Properties predicted by machine learning for materials that may not exist:

| compound | symmetry | method | onset of direct absorption at 10 per μm [eV] |
|---|---|---|---|
| hafnium oxide (Hf11O18) | P1, No. 1 | ML-r²SCAN+U shifted to the HSE06 gap | 2.07 |
| Bi6SiO10 | R-3m, No. 166 | ML-r²SCAN+rVV10 shifted to the HSE06 gap | 2.88 |
| magnesium aluminum selenide (MgAl2Se4) | I422, No. 97 | ML-r²SCAN+rVV10 shifted to the HSE06 gap | 4.36 |
| Ga3NaSb2Se2 | P1, No. 1 | ML-r²SCAN shifted to the HSE06 gap | 2.31 |
| In2ZnTeS3 | P1, No. 1 | ML-r²SCAN shifted to the HSE06 gap | 3.07 |
| Cd2MgCaGe4S12 | C2/m, No. 12 | ML-r²SCAN shifted to the HSE06 gap | 3.77 |
| barium radium hafnium sulfide (Ba3RaHf4S12) | P1, No. 1 | ML-r²SCAN+rVV10 shifted to the HSE06 gap | 2.64 |
| KNdTeSe | R3m | ML-r²SCAN+rVV10 shifted to the HSE06 gap | 2.88 |
| TiRa2P2N6 | R-3m, No. 166 | ML-r²SCAN shifted to the HSE06 gap | 2.61 |
| C12H14N2O6Cl | C2/c, No. 15 | ML-r²SCAN+rVV10 shifted to the HSE06 gap | 3.89 |
| lithium manganese rhodium oxide (LiMnRhO4) | P3121, No. 152 | ML-r²SCAN+U shifted to the HSE06 gap | 2.74 |
| NiAsPPbO8 | P21/m, No. 11 | ML-r²SCAN+U shifted to the HSE06 gap | 3.93 |
| Ra3Zr2TiO9 | P-3m1 | ML-r²SCAN shifted to the HSE06 gap | 4.59 |
| CrAuP2Se6 | C2, No. 5 | ML-r²SCAN+rVV10 shifted to the HSE06 gap | 1.74 |
| C16H22O14P4Tl2 | P-1 | ML-r²SCAN+rVV10 shifted to the HSE06 gap | 5.10 |
| Sn2CoO6H6 | P21/c, No. 14 | ML-r²SCAN+U shifted to the HSE06 gap | 4.47 |
| BiCrTe3O9 | P212121, No. 19 | ML-r²SCAN shifted to the HSE06 gap | 4.52 |
| N44H26 | P-1 | ML-r²SCAN+rVV10 shifted to the HSE06 gap | 5.44 |
| silver zinc gallium sulfide (AgZnGaS3) | C2221, No. 20 | ML-r²SCAN shifted to the HSE06 gap | 3.78 |
| Na2HgGeTe4 | I-42m | ML-r²SCAN+rVV10 shifted to the HSE06 gap | 1.85 |
| CuTl3KSeI3Br7 | Cm, No. 8 | ML-r²SCAN+U+rVV10 shifted to the HSE06 gap | 1.81 |
| ordered Ba0.5Ca0.5YCuTeO2 | Cmcm, No. 63 | ML-r²SCAN shifted to the HSE06 gap | 3.33 |
| La2HfTcO7 | C2221 | ML-r²SCAN shifted to the HSE06 gap | 3.73 |
| C16H17VO2 | P-1 | ML-r²SCAN+rVV10 shifted to the HSE06 gap | 3.88 |